- In7ZrAs8 (space group F-43m, no. 216): ML-r2SCAN+rVV10 E_f -0.34 eV/atom
- Tl2MgSiP4 (space group P-31c, no. 163): ML-HSE06 predicted band gap 0.85 eV
- C16H22N2O4Pd (space group P1, no. 1): ML-HSE06 predicted band gap 4.14 eV
- Ag3SbO3 (space group P-62m, no. 189): ML-HSE06 predicted band gap 1.10 eV
- Sr–β-Ga2O3(100) interface: ML-r2SCAN with HSE06 band edges (remark: this method failed a lab check) Schottky barrier Φ_n 0.00 eV
- Ir6YAl (space group Fm-3m, no. 225): ML-r2SCAN K_0 266 GPa
- PtZr3Ba4O12 (space group P4/mmm, no. 123): ML-r2SCAN electronic contribution to the dielectric constant from r2SCAN 4.97
- Fe2CsFr2Cl9 (space group C2/c, no. 15): ML-HSE06 electronic part of the relative permittivity (ε_el) 2.86
- tetragonal WSi2(001)/cubic ScB12(100) stack: ML-r2SCAN+rVV10 (remark: this method failed a lab check) work of interfacial separation 3.55 J m⁻²
- Sn3Zn2Sr4Se8O4 (space group C2, no. 5): ML-HSE06 predicted band gap 2.41 eV
- SrSnO3/Sr0.5Ca0.5Zr0.5Hf0.5O3 heterojunction (substrate: KTaO3(001)): an ML model of a dielectric-dependent hybrid + spin-orbit coupling (remark: this method failed a lab check) CBO (Sr0.5Ca0.5Zr0.5Hf0.5O3 relative to SrSnO3) 1.96 eV
- AgGaAlP5 (space group I-4): ML-r2SCAN predicted band gap 1.29 eV